* IrFrO3 in P63/mmc: ML-r2SCAN net moment 0.00 μB per atom
* WF3 in P321, at 300 K: ML-r2SCAN median speed (heat carriers) 2.0 km/s
* interface of SiGe (18.75% Ge) with SiSn (9.375% Sn), strained to Ge (001): ML-HSE06 + SOC estimated second layer's gap 0.57 eV
* Au4Zn3U3ZrBa in P4/mmm: ML-r2SCAN resistivity times mean free path along best axis 20 ×10⁻¹⁶ Ω m²
* HfNiF6 in R-3: ML-r2SCAN+U mean phonon frequency 276 cm-1
* H10Pb3C6Cl14 in C2/m: ML-r2SCAN + SOC valence spin splitting 0.0 meV
* Ga18In17GdN36 in P-4m2: ML-r2SCAN+rVV10 lead of parallel spins over the best other order 2 meV per magnetic atom
* Ga2Ca2Li4Te7 in Pm: ML-DD-r2SCANH with spin-orbit coupling excess of the least direct gap over the band gap by DD-r2SCANH 0.02 eV